Surrogate-model predictions

crystal & method & remark & result \\
\hline
Pm-3m MgPd(100) on P41212 Ti5Si4(001) & ML-r2SCAN+rVV10 & - & separation work 3.7 J/m2 \\
trigonal CaO2H2(0001) on a rhombohedral GaF3(0001) substrate & ML-r2SCAN+rVV10 & - & separation work 0.5 J/m2 \\
R-3m Sb2Te3(0001) on F-43m ZnTe(111)B & ML-r2SCAN+rVV10 & - & separation work 0.3 J/m2 \\
cubic BaF2(111) on a hexagonal ZnS(10-10) substrate & ML-r2SCAN+rVV10 & - & separation work 0.4 J/m2 \\
Li(110) in contact with Ni2B(101) & ML-r2SCAN+rVV10 & this method has passed no lab check, and failed one on pairs that react & ideal work of separation (W_sep) 2.7 J/m2 \\
rhombohedral Ba3As2O8(01-12) on a rhombohedral KLaO2(10-14) substrate & ML-r2SCAN+rVV10 & - & separation work 0.8 J/m2 \\
trigonal Ni2In3(0001) on a tetragonal TiAl(101) substrate & ML-r2SCAN+rVV10 & - & separation work 2.4 J/m2 \\
α-Pt2Si(112) on a cubic LaSn3(100) substrate & ML-r2SCAN+rVV10 & - & separation work 2.5 J/m2 \\
tetragonal NbAs(001) on an orthorhombic Zr3AlN(021) substrate & ML-r2SCAN+rVV10 & - & separation work 4.2 J/m2 \\
A15 Nb3Au(100) on a monoclinic Pd7Se2(10-1) substrate & ML-r2SCAN+rVV10 & - & separation work 4.1 J/m2 \\
β-Mo2N(001) on an orthorhombic PdP2O6(010) substrate & ML-r2SCAN+rVV10 & this method failed a lab check: work of separation & separation work 1.6 J/m2 \\
orthorhombic Pt3Ge2(001) on a hexagonal Li3P(0001) substrate & ML-r2SCAN+rVV10 & this method failed a lab check: work of separation & separation work 1.2 J/m2 \\